# Surrogate-model predictions for known or invented materials

[ML-r²SCAN] CuSnTe (space group Pmn21): interconnect figure of merit ρλ = 19.7 ×10⁻¹⁶ Ω m²
[ML-r²SCAN] monoclinic Ag₅Ru₂Mg₄ (space group No. 10): interconnect figure of merit ρλ = 17.2 ×10⁻¹⁶ Ω m²
[ML-r²SCAN] orthorhombic Zn₃Ca₂ (space group No. 63): interconnect figure of merit ρλ = 13.1 ×10⁻¹⁶ Ω m²
[ML-r2SCAN+U] cubic Rh₄Ni₃SrO₁₂ (space group No. 204): interconnect figure of merit ρλ = 35.3 ×10⁻¹⁶ Ω m²
[ML-r²SCAN] hexagonal BaRh₆Si₃In (space group No. 187): interconnect figure of merit ρλ = 21.7 ×10⁻¹⁶ Ω m²
[ML-r²SCAN] YNi2 (space group Fd-3m): interconnect figure of merit ρλ = 20.9 ×10⁻¹⁶ Ω m²
[ML-r²SCAN] Th2PtAuGa4 (space group Amm2): interconnect figure of merit ρλ = 27.0 ×10⁻¹⁶ Ω m²
[ML-r²SCAN] Sc3Nb2Fe7Pd4Rh6 (space group Pmmm): interconnect figure of merit ρλ = 19.1 ×10⁻¹⁶ Ω m²
[ML-r²SCAN] tetragonal Au₃O (space group No. 142): interconnect figure of merit ρλ = 43.2 ×10⁻¹⁶ Ω m²
[ML-r²SCAN] Ca3CuGa3 (space group C2/m): interconnect figure of merit ρλ = 20.2 ×10⁻¹⁶ Ω m²
[ML-r²SCAN] tetragonal Ga₄Au (space group No. 114): interconnect figure of merit ρλ = 13.0 ×10⁻¹⁶ Ω m²
[ML-r2SCAN+U] tetragonal NiSr₂O₃Cl (space group No. 129): interconnect figure of merit ρλ = 88 ×10⁻¹⁶ Ω m²